Note: every value here is a machine-learned estimate of the named method's result; none was calculated or measured. Some random noise has been added.

The binding energy (positive if they attract) (between neutral defects) that ML-HSE06 assigns to Al on Si's site next to interstitial Mn in zinc-blende SiGe (F-43m, an ordered alloy) is 1.48 eV.
ML-HSE06 predicts the stepwise interstitial binding energy for an interstitial Sc atom attached to a dopant-vacancy complex of composition NV in diamond cubic Si (Fd-3m) (remark: all defects neutral) to be 4.2 eV.
Our ML-HSE06 estimate of the binding energy of the added interstitial for Au at an interstitial site trapped by a vacant site bordered by three Ga in substitutional positions in Ge (remark: all defects neutral) is 4.4 eV.
Method: ML-r2SCAN+rVV10; property: separation energy per unit area (after relaxation, impurity kept on the side that minimizes the energy); structure: Cu(001) on Ti-terminated TiB2(0001) with 1.3e15 S atoms per square centimetre trapped beneath the film (remark: this method has passed no lab check, and failed one on pairs that react); value: about 1.90 J/m².
Within ML-HSE06, the complex binding energy (positive if bound) for neutral pair from neutral constituents for a Fe–Be defect pair (Feᵢ–Be_{Ge}) in α-germanium comes to 1.2 eV.
Estimated relaxed separation work (lower of the values for leaving the impurity on the film or on the substrate) for the Pb(001)-on-Mo2C(111) interface carrying B at a coverage of 0.58 ML (remark: this method has passed no lab check, and failed one on pairs that react) (ML-r2SCAN+rVV10): 1.8 J/m².
ML-HSE06 binding energy (positive if they attract) (between neutral defects) for Te on Ge's site next to interstitial Ag in diamond-cubic Ge (Fd-3m): about 0.4 eV.
In this work, the binding energy (positive if they attract) (between neutral defects) for a defect pair of Si-site Na and Si-site In in zinc-blende SiGe (chemically ordered alloy) at the ML-HSE06 level is 0.57 eV.
Turning to F replacing Ge complexed with a vanadium interstitial defect in zinc-blende SiGe (F-43m, no. 216, an ordered alloy), the ML-HSE06 binding energy (positive if they attract) (between neutral defects) amounts to 2.3 eV.
Modelling Si on As's site next to interstitial Cl in CuAu-I ordered InGaAs2 (P-4m2, an ordered alloy) with ML-HSE06, one finds that the pair binding energy (neutral defects, energy cost of separating the pair) is about 0.81 eV.
As for Zn on a host lattice site in the interfacial region of LaC2/Si(001) (remark: an idealized interface), the segregation energy (negative when the best interface site is more stable than a site inside the semiconductor) with ML-r2SCAN comes out at -1.63 eV.
ML-HSE06 puts the attachment energy (one extra neutral interstitial joining a neutral cluster, positive if bound) for the defect in diamond-cubic Ge (Fd-3m) made by adding an interstitial Zr atom to a cluster of three Mg substituted next to a vacancy at 2.2 eV.
For the work of separation (relaxed separated slabs minus the joined interface, per unit area, with the impurity on its preferred side) of a film of In(101) on TiN(110) with 6.6 atoms of P per square nanometre at the interface (remark: this method has passed no lab check, and failed one on pairs that react), ML-r2SCAN+rVV10 yields about 1.1 J/m².
Next is Ru(0001) deposited over N at an areal density of 9.0 nm^-2 on IrSi(011) (remark: this method has passed no lab check, and failed one on pairs that react), where ML-r2SCAN+rVV10 puts the impurity-modified work of separation at about 2.3 J/m².
Property: binding energy (positive if bound) for neutral pair from neutral constituents; system: interstitial Cr next to interstitial H in 2H-WS2 (P63/mmc); ML-HSE06 value: 1.4 eV.
The relaxed adhesion energy (work per area to split the interface, minimized over which surface keeps the impurity) that ML-r2SCAN assigns to Ru(0001) on BaO-terminated BaZrO3(001) with 2.8 atoms of C per square nanometre where the two meet (remark: not checked against measurements) is about 0.86 J/m².
Q: What is the ML-r2SCAN interface segregation energy for P on the Si sublattice at the interface of Gd on SiGe(110) (remark: an idealized interface)? A: -1.73 eV.
The entry for the W(110)/ZnO(10-10) boundary decorated with N at 6.0 atoms per nm² (remark: this method failed a lab check: a work of adhesion's change between two substrates) records the ML-r2SCAN+rVV10 interfacial work of separation as about 1.7 J/m².
